Estimated by a model fitted to DFT

MoSi$_2$(001) [I4/mmm]/NiTe$_2$(0001) [P$\bar{3}$m1] | estimated r2SCAN+rVV10 | work of separation per unit area 1.12 J/m^2
Ga$_2$O$_3$(01$\bar{1}$2) [R$\bar{3}$c]/MgPSe$_3$(0001) [R$\bar{3}$] | estimated r2SCAN+rVV10 | work of separation per unit area 0.36 J/m^2
Mo(110) [Im$\bar{3}$m]/Zn(0001) [P6$_3$/mmc] | estimated r2SCAN+rVV10 | work of separation per unit area 3.11 J/m^2
VN(100) [Fm$\bar{3}$m]/Hf$_2$N$_2$S(01$\bar{1}$1) [P$\bar{3}$m1] | estimated r2SCAN+rVV10 (remark: this method failed a lab check: work of separation) | work of separation per unit area 1.23 J/m^2
I41/amd Sn(101) on P42/nmc Nb4O5(201) | estimated r2SCAN+rVV10 | work of separation per unit area 1.36 J/m^2
In(101) [I4/mmm]/Ba$_2$ZnAs$_2$(110) [Ibam] | estimated r2SCAN+rVV10 (remark: this method failed a lab check: work of separation) | work of separation per unit area 0.83 J/m^2
Co(100) [Fm$\bar{3}$m]/Mg$_2$Ge(110) [Fm$\bar{3}$m] | estimated r2SCAN+rVV10 (remark: this method failed a lab check: work of separation) | work of separation per unit area 2.72 J/m^2
Ni$_3$C(01$\bar{1}$2) [R$\bar{3}$c]/BeO(10$\bar{1}$0) [P6$_3$mc] | estimated r2SCAN+rVV10 (remark: this method failed a lab check: work of separation) | work of separation per unit area 1.38 J/m^2
BaPd(111) [Cmcm]/TiB(001) [Pnma] | estimated r2SCAN+rVV10 | work of separation per unit area 2.28 J/m^2
NdTe(100) [Fm$\bar{3}$m]/InP(110) [F$\bar{4}$3m] | estimated r2SCAN+rVV10 (remark: this method failed a lab check: work of separation) | work of separation per unit area 0.86 J/m^2
Mo$_3$Ga(111) [Pm$\bar{3}$n]/YGa$_2$(11$\bar{2}$0) [P6/mmm] | estimated r2SCAN+rVV10 | work of separation per unit area 3.69 J/m^2
Fm-3m TiN(100) on Pa-3 PdSb2(100) | estimated r2SCAN+rVV10 | work of separation per unit area 1.05 J/m^2
Mo$_2$N(001) [I4$_1$/amd]/SnO(001) [P4/nmm] | estimated r2SCAN+rVV10 (remark: this method failed a lab check: work of separation) | work of separation per unit area 1.13 J/m^2
KLaTe$_2$(01$\bar{1}$2) [R$\bar{3}$m]/SrCaSi(001) [Pnma] | estimated r2SCAN+rVV10 | work of separation per unit area 0.7 J/m^2
Nb$_3$Al$_2$C(100) [P4$_1$32]/W$_5$Si$_3$(100) [I4/mcm] | estimated r2SCAN+rVV10 | work of separation per unit area 3.35 J/m^2
Ag(100) [Fm$\bar{3}$m]/SiSe$_2$(110) [Ibam] | estimated r2SCAN+rVV10 (remark: this method failed a lab check: work of separation) | work of separation per unit area 0.43 J/m^2